{"formula": "Nb3Te on Cd2SeTe(110)", "xc": "ML-r2SCAN", "interfacial energy [J m⁻²]": 0.64}
{"formula": "HfPd3/Si (100) contact", "xc": "ML-r2SCAN", "interfacial energy [J m⁻²]": 0.88}
{"formula": "PtBi2/c-BN (110) contact", "xc": "ML-r2SCAN", "interfacial energy [J m⁻²]": 3.72}
{"formula": "YTe/Ge (100) contact", "xc": "ML-r2SCAN", "interfacial energy [J m⁻²]": 0.10}